# Machine-learning estimates for real and hypothetical materials

Formula; Method; Remark; n-type Schottky barrier [eV]
ScRh₃ contact to gallium nitride (101̄0); ML-r²SCAN with HSE06 band edges; this method failed a lab check; 1.07
NiB on AlGaSb2(001); ML-r²SCAN with HSE06 band edges; this method failed a lab check; 0.45
ZrRuSi on O-terminated diamond(111); ML-r²SCAN with HSE06 band edges; this method failed a lab check; 3.83
tantalum monoboride contact to germanium(110); ML-r²SCAN with HSE06 band edges; this method failed a lab check; 0.49
Zr₃Ir contact to AlGaN₂(0001̄); ML-r²SCAN with HSE06 band edges; this method failed a lab check; 1.56
PdSn3 on Ge(111); ML-r²SCAN with HSE06 band edges; this method failed a lab check; 0.68
titanium monoantimonide contact to aluminum nitride (101̄0); ML-r²SCAN with HSE06 band edges; this method failed a lab check; 2.21
hafnium trialuminide contact to InAlP₂(110); ML-r²SCAN with HSE06 band edges; this method failed a lab check; 0.91
platinum silicide contact to diamond(110); ML-r²SCAN with HSE06 band edges; this method failed a lab check; 4.41
RhPb₂ contact to 3C-SiC(110); ML-r²SCAN with HSE06 band edges; this method failed a lab check; 0.69
TaNi2 on Ga2AsP(001); ML-r²SCAN with HSE06 band edges; this method failed a lab check; 1.05
MoAl₅ contact to germanium(110); ML-r²SCAN with HSE06 band edges; this method failed a lab check; 0.54
YNi3 on AlN(10-10); ML-r²SCAN with HSE06 band edges; this method failed a lab check; 2.83
Nb₃Au₂ contact to Ga₂AsP(001); ML-r²SCAN with HSE06 band edges; this method failed a lab check; 1.03
LaSn3 on β-Ga2O3(001); ML-r²SCAN with HSE06 band edges; this method failed a lab check; 0.16
scandium dihydride contact to H-terminated diamond(100); ML-r²SCAN with HSE06 band edges; this method failed a lab check; 4.69
TaRu contact to c-BN(001); ML-r²SCAN with HSE06 band edges; this method failed a lab check; 3.18
Mo₃S₄ contact to silicon(111), with segregated Hf; ML-r²SCAN with HSE06 band edges; this method failed a lab check; 0.25
Zr₃Si₂ contact to CdZnTe₂(001); ML-r²SCAN with HSE06 band edges; this method failed a lab check; 0.75
dizirconium silicide contact to AlGaAs₂(001); ML-r²SCAN with HSE06 band edges; this method failed a lab check; 0.80
copper diselenide contact to O-terminated diamond(100); ML-r²SCAN with HSE06 band edges; this method failed a lab check; 2.39
AuPb₂ contact to silicon(100); ML-r²SCAN with HSE06 band edges; this method failed a lab check; 0.66
dizirconium silicide contact to N-terminated diamond(100); ML-r²SCAN with HSE06 band edges; this method failed a lab check; 3.47
LaIr₅ contact to H-terminated diamond(110); ML-r²SCAN with HSE06 band edges; this method failed a lab check; 4.15
Hf₂Ga contact to germanium(100); ML-r²SCAN with HSE06 band edges; this method failed a lab check; 0.47
diiron arsenide contact to silicon(100); ML-r²SCAN with HSE06 band edges; this method failed a lab check; 0.47
HfRh on ZnO(0001); ML-r²SCAN with HSE06 band edges; this method failed a lab check; -0.70
Ti3Cu4 on Ga2AsP(001); ML-r²SCAN with HSE06 band edges; this method failed a lab check; 0.92
YS on H-terminated diamond(111); ML-r²SCAN with HSE06 band edges; this method failed a lab check; 4.14
niobium monoboride contact to InAlAs₂(110); ML-r²SCAN with HSE06 band edges; this method failed a lab check; 0.48
ScPd₂Ga contact to indium arsenide (100); ML-r²SCAN with HSE06 band edges; this method failed a lab check; -0.56
Ti₃Sb contact to indium phosphide (110); ML-r²SCAN with HSE06 band edges; this method failed a lab check; 0.30